Estimates from a network trained on simulations for possibly hypothetical materials (not simulated directly).

At the ML-r²SCAN level, the (001) surface of Sc2RhSn (space group P4/mmm) shows a meta-GGA (r2SCAN) adsorption energy for *F of -2.51 eV. According to ML-r²SCAN, monoclinic Al48 Ge11 O96 Sn1 (space group C2/m) has an elastic shear modulus of 119 GPa. According to ML-r2SCAN+U and HSE06, KFe(CrO4)2 (space group P-3) has a static k value of 9.6. According to ML-r2SCAN+rVV10, trigonal Cl2 Ge1 La2 (space group P3) has an effective mass of holes of 2.05 m_0. At the ML-r2SCAN+rVV10 with HSE06 band edges level, Fm-3m TmN(100) on I-42m Zr3GeO8(001) (remark: 4f levels left out) shows a hole barrier from the film into the substrate of 3.06 eV. At the ML-r2SCAN+rVV10 level, the Cu_Se + Se_Cu antisite pair in orthorhombic CuSe (copper monoselenide) (space group Pnma) (charge: 0) shows a formation energy of a close antisite pair of 2.46 eV. According to ML-r²SCAN, a dilute Fe solute in Ru (space group P4132) has a solution energy E_sol (elemental solute reference) of 0.23 eV. According to ML-r2SCAN with HSE06 band edges, an oxygen vacancy in monoclinic ScNbO4 (scandium niobate) (space group P2/c) (remark: further charges may be stable) has an E(0/1+) - E_VBM of 3.91 eV.